Surrogate-model predictions

Compound, System, Theory, Binding energy (positive if they attract) (Ag_Ga(-1) + Mn_i(+2) → Ag_Ga–Mn_i(+1)) [eV]
GaN, silver-manganese pair (Ag_{Ga}–Mnᵢ), surrogate HSE06, 2.86